At the ML-r2SCAN with HSE06 band edges level, ErGa2 on Si(110), with segregated Te (remark: this method failed a lab check; 4f levels left out) shows an n-type Schottky barrier height of 0.33 eV.
According to ML-r2SCAN with HSE06 band edges, the NiZn/GaN(0001) interface (remark: this method failed a lab check) has an n-type Schottky barrier height of 1.04 eV.